A fitted model's guesses for known or invented materials.

Calculations on the YB2/β-Ga2O3(100) interface with ML-r²SCAN with HSE06 band edges (remark: this method failed a lab check) yield a φBn of 0.10 eV.
Calculations on silicon in nickel at 600 K with ML-r2SCAN yield a grain boundary segregation free energy of -0.40 eV.